All results below come from a machine-learned surrogate that estimates what the named method would give; none is a calculation or measurement. Some random noise has been added.

We report the ML-r2SCAN energy of segregation (dopant at the optimal interface site minus dopant in the semiconductor) for C on a host lattice site at the junction of TiAl2 and Ge(001) (remark: an idealized interface) as -1.64 eV.
Turning to Os(0001) deposited over H at an areal density of 11.1 nm^-2 on BeO(11-20) (wurtzite structure) (remark: not checked against measurements), the ML-r2SCAN relaxed work of separation amounts to 0.3 J/m2.
The value we adopt for the ML-r2SCAN dopant segregation energy (positive if the dopant prefers the semiconductor interior to every interface site) of a substitutional C atom at the junction of Sc and Si(001) (remark: an idealized interface) is about -0.8 eV.
For the Ga(010)/fluorite-type NiSi2(110) interface with S at 5.9 atoms per nm² (remark: not checked against measurements), the ML-r2SCAN relaxed work of separation is about 0.4 J/m².
Our ML-r2SCAN+rVV10 estimate of the separation energy per unit area (after relaxation, impurity kept on the side that minimizes the energy) for the Zn(0001)/CrB-type NbB(111) interface after the addition of 13.4 atoms of F per square nanometre (remark: this method has passed no lab check, and failed one on pairs that react) is about 0.6 J/m².
According to ML-r2SCAN, the interfacial segregation energy for one F atom in an interstitial position located at the Si(001)/CaAl2 boundary (remark: an idealized interface) equals about -3.31 eV.
In this work, the neutral-pair binding energy for the nearest-neighbour pair of Re substituting for Ge and the Ta-on-Ge substitution in Ge at the ML-HSE06 level is about 1.58 eV.
We report the ML-HSE06 binding energy (energy released when two neutral defects form a neutral pair) for F occupying one O site and one Pd atom in an interstitial position side by side in Hf0.5Zr0.5O2 in hafnia's polar orthorhombic form, with Hf and Zr in alternate (001) planes as 0.5 eV.
With exchange and correlation described by ML-HSE06, the complex binding energy (sum of the two neutral formation energies minus that of the neutral pair) for the Ni-on-Ge substitution as a nearest neighbour of a substitutional Al atom in germanium is 0.2 eV.
The ML-r2SCAN functional places the interface segregation energy (referenced to the dopant inside the semiconductor, negative if the best interface site attracts it) for a single H interstitial placed at the Ta-on-Ge(001) interface (remark: an idealized interface) at -1.50 eV.
Estimated interface segregation energy (referenced to the dopant inside the semiconductor, negative if the best interface site attracts it) for the Ga-on-Si substitution at the interface that Si(111) forms with ErBi (remark: an idealized interface) (ML-r2SCAN): -1.01 eV.
The complex binding energy (sum of the two neutral formation energies minus that of the neutral pair) for the Li_i defect and substitutional C on the O site in adjacent positions in the La2O3 lattice, according to ML-HSE06, is about 3.30 eV.
The short answer is that the ML-r2SCAN best-site segregation energy (interface minus semiconductor interior) for one vanadium atom in an interstitial position at the PtGe2/Ge(001) interface (remark: an idealized interface) is -3.3 eV.
For interstitial Ru and substitutional Mg on the Si site on neighbouring sites in SiGe (remark: all defects neutral), we find the ML-HSE06 defect-defect binding energy to be about 1.7 eV.
As for Au3Zn (relaxed from COD 1510522) on Si(111) with the Ge_Si substitutional defect at the interface (remark: an idealized interface), the segregation energy (final minus initial energy as the dopant leaves the semiconductor interior for the best interface site) with ML-r2SCAN comes out at 0.32 eV.
For the interstitial trapping energy of the Ta interstitial added to a vacancy whose nearest neighbours include four As in germanium (remark: all defects neutral), ML-HSE06 yields 1.89 eV.
